Surrogate-model predictions

crystal, method, remark, work of separation [J m-2]
cubic Hg3S2Cl2(100) with a tetragonal YSi2(001) overlayer, ML-predicted r²SCAN+rVV10, this method failed a lab check: work of separation, 0.89
tetragonal AgAlS2(101) with a monoclinic ZrTe3(001) overlayer, ML-predicted r²SCAN+rVV10, this method failed a lab check: work of separation, 0.35
Pm-3m BaMoO3(110) on Fd-3m Fe3O4(110), ML-predicted r²SCAN+rVV10, -, 2.88
cubic TbHg(110) with a cubic LuMg(110) overlayer, ML-predicted r²SCAN+rVV10, -, 2.42
rock-salt KI(110) with a cubic In2O3(110) overlayer, ML-predicted r²SCAN+rVV10, -, 0.6
trigonal MgI2(0001) with a tetragonal TaO2(110) overlayer, ML-predicted r²SCAN+rVV10, this method failed a lab check: work of separation, 0.32
orthorhombic PdSe2(001) with a fcc Al(100) overlayer, ML-predicted r²SCAN+rVV10, this method failed a lab check: work of separation, 0.99
Fm-3m Th(100) on P63/mmc Hf(0001), ML-predicted r²SCAN+rVV10, -, 2.82
rhombohedral MgCO3(10-14) with a hexagonal AlN(10-10) overlayer, ML-predicted r²SCAN+rVV10, -, 1.16
Pd(001) deposited on TaN-terminated Ta2N(11−21) (ε-Fe2N type), ML-predicted r²SCAN+rVV10, "this method has passed no lab check, and failed one on pairs that react", 4.65
orthorhombic AlGaN2(010) [wurtzite (10-10)] with a monoclinic ScTaO4(010) overlayer, ML-predicted r²SCAN+rVV10, -, 2.03
Nb(110) deposited on B2O3(01−11) (trigonal boria type), ML-predicted r²SCAN+rVV10, this method failed a lab check: a work of adhesion's change between two substrates, 0.98
fcc Pt(110) with a cubic Sr3SnO(100) overlayer, ML-predicted r²SCAN+rVV10, -, 3.43
P-6m2 WC(10-11) on P63/mmc NbSe2(0001), ML-predicted r²SCAN+rVV10, -, 1.93
Ba(110) deposited on PtCoO2(11−20) (delafossite type), ML-predicted r²SCAN+rVV10, "this method has passed no lab check, and failed one on pairs that react", 2.52
I4/mcm Fe2B(001) on Pm-3m LaPb3(111), ML-predicted r²SCAN+rVV10, -, 2.4